Predictions of a model fitted to DFT for materials that may not exist (not simulated directly):

Q: What does ML-r2SCAN+rVV10 give for triclinic K1 Na1 S4 W1 (space group No. 1)?
A: The hole mass is 1.53 m_e.

Task: estimate the ML-r2SCAN+rVV10 result for Li3CrSe3 (space group P21/m).
Answer: hole mass 0.91 m_e

Task: estimate the ML-r²SCAN result for tetragonal As4 Na7 Ta1 (space group No. 78).
Answer: hole mass 2.50 m_e

Q: What does ML-r2SCAN+rVV10 give for cubic C3 Cs1 N3 Ru1 (space group No. 225)?
A: The hole mass is 1.23 m_e.